Estimates, from a fitted model

Columns: ML-estimated fundamental gap [eV]; ML-estimated heat of formation [eV/atom]; ML-estimated Young's modulus [GPa]; ML-estimated melting point [kelvins]; ML-estimated zero-frequency dielectric constant
Ni1.88Ca0.12GeO4: 3.72, -1.69, 207, 1964, 9.0
cubic Ag0.2Pb0.8Se (Fm-3m, no. 225): 0.35, -0.41, 55, 1134, 121
CeSi3P3: 0.72, -0.61, 119, 1533, 19.5
Y0.95La3Rh0.05WO9: 2.98, -3.43, 153, 2157, 21.7
SrYCuSe3: 2.10, -1.76, 68, 1502, 13.4
Rb2Cu2SiS4 (P42/mcm): 3.00, -1.01, 45.2, 1180, 8.3
monoclinic Na2Ga3AgSe6 (C2/c, no. 15): 2.11, -0.85, 38.0, 989, 10.1
Cu2PdO4: 1.02, -0.61, 110, 1220, 11.4